Formula & Method & Remark & Barrier height ΦBn [eV] \\
\hline
Im-3m Mo(111) on Fm-3m SrF2(110), fit 3 & ML-r2SCAN+rVV10 with HSE06 band edges & this method failed a lab check & 2.5 \\
P21/c MoO2(10-1) on P3121 GaAsO4(0001), fit 2 & ML-r2SCAN+rVV10 with HSE06 band edges & this method failed a lab check & 1.4 \\
R-3m Ba3P2O8(0001) with a Fm-3m TiN(100) overlayer & ML-r2SCAN+rVV10 with HSE06 band edges & this method failed a lab check & 2.9 \\
P42/mnm MgF2(100) with a Cmc21 MoP2(111) overlayer & ML-r2SCAN+rVV10 with HSE06 band edges & this method failed a lab check & 3.0 \\
P-421m AgYTe2(100) with a P63/mmc Ti2AlC(0001) overlayer & ML-r2SCAN+rVV10 with HSE06 band edges & this method failed a lab check & 0.8 \\
I4/mcm CuAl2(110) on P63/mmc InSe(0001) & ML-r2SCAN+rVV10 with HSE06 band edges & this method failed a lab check & -0.2 \\
P63/mmc Re(0001) on R-3m RbLuS2(10-14) & ML-r2SCAN+rVV10 with HSE06 band edges & this method failed a lab check & 0.7 \\
P-3c1 Mg4Nb2O9(0001) with an I4/mmm Pt2Si(100) overlayer & ML-r2SCAN+rVV10 with HSE06 band edges & this method failed a lab check & 3.1 \\
Immm Na2PtO2(001) with a Pm-3m CoAl(110) overlayer, fit 2 & ML-r2SCAN+rVV10 with HSE06 band edges & this method failed a lab check & 2.4 \\
Fm-3m ScSb(100) on P21/c ZrO2(111) & ML-r2SCAN+rVV10 with HSE06 band edges & this method failed a lab check & 0.9 \\
C2/c Ba2ZnO3(001) with an I4/mmm Mn2Au(001) overlayer & ML-r2SCAN+rVV10 with HSE06 band edges & this method failed a lab check & 1.0 \\
P42/mnm CoGa3(111) on P3121 BaZnO2(0001) & ML-r2SCAN+rVV10 with HSE06 band edges & this method failed a lab check & 1.2 \\
F-43m BeTe(110) with a P63/mmc Nb2GaC(10-10) overlayer & ML-r2SCAN+rVV10 with HSE06 band edges & this method failed a lab check & 1.3 \\
Pm-3m FeCo(110) on P-1 HfZrO4(101) [baddeleyite (-101)] & ML-r2SCAN+rVV10 with HSE06 band edges & this method failed a lab check & 1.7 \\
I41/a SrAu2O4(100) with a P63/mmc Zr(10-10) overlayer & ML-r2SCAN+rVV10 with HSE06 band edges & this method failed a lab check & 0.9 \\
Fm-3m TiN(100) on Pnma LaLuO3(100) & ML-r2SCAN+rVV10 with HSE06 band edges & this method failed a lab check & 2.4 \\
R-3m SrCeN2(10-14) with a P-3m1 Ta2C(01-11) overlayer & ML-r2SCAN+rVV10 with HSE06 band edges & this method failed a lab check & 0.2 \\
I4/mmm Sr4As2O(001) with a Pnnm NiSb2(010) overlayer & ML-r2SCAN+rVV10 with HSE06 band edges & this method failed a lab check & 0.9 \\
Pnma La2TiO5(001) with a Fd-3m LiGa(110) overlayer & ML-r2SCAN+rVV10 with HSE06 band edges & this method failed a lab check & 1.2 \\
P-421m AgYTe2(100) with a Fddd TiGe2(111) overlayer, fit 4 & ML-r2SCAN+rVV10 with HSE06 band edges & this method failed a lab check & 0.9 \\
P-3m1 Ge2Sb2Te5(0001) with an Im-3m Na(110) overlayer & ML-r2SCAN+rVV10 with HSE06 band edges & this method failed a lab check & -0.2 \\
P-1 HfZrO4(110) [baddeleyite (110)] with a Pnma PdSi(011) overlayer, fit 2 & ML-r2SCAN+rVV10 with HSE06 band edges & this method failed a lab check & 1.3 \\
I4/mmm PbF4(001) with a P63/mmc Ti3SiC2(0001) overlayer & ML-r2SCAN+rVV10 with HSE06 band edges & this method failed a lab check & 0.0 \\
Fd-3m YNi2(111) on I-4 ZnAl2Te4(100) & ML-r2SCAN+rVV10 with HSE06 band edges & this method failed a lab check & 1.1 \\
P63/mmc Ti2GaN(0001) on I41/a CaWO4(001) & ML-r2SCAN+rVV10 with HSE06 band edges & this method failed a lab check & 0.8 \\
P21/m ZrSe3(001) with a Fm-3m LaBi(100) overlayer & ML-r2SCAN+rVV10 with HSE06 band edges & this method failed a lab check & 0.2 \\
P63/mmc MoSe2(0001) with an I4/mmm Gd2BiO2(001) overlayer & ML-r2SCAN+rVV10 with HSE06 band edges & this method failed a lab check; 4f levels left out & 0.5 \\
Fm-3m VH2(111) on I-4 Cu2ZnGeTe4(001) & ML-r2SCAN+rVV10 with HSE06 band edges & this method failed a lab check & 0.1 \\
R-3c Al2O3(01-12) with an I4/mmm WSi2(001) overlayer & ML-r2SCAN+rVV10 with HSE06 band edges & this method failed a lab check & 3.3 \\
R-3 ZnTiO3(0001) with a Pm-3m ZrRu(111) overlayer & ML-r2SCAN+rVV10 with HSE06 band edges & this method failed a lab check & 0.8 \\
Imm2 SrSi6N8(100) with a Fm-3m Ag(100) overlayer, fit 3 & ML-r2SCAN+rVV10 with HSE06 band edges & this method failed a lab check & 2.1 \\
Pnma Sn2S3(101) with a Pm-3n V3Sb(110) overlayer & ML-r2SCAN+rVV10 with HSE06 band edges & this method failed a lab check & 0.5 \\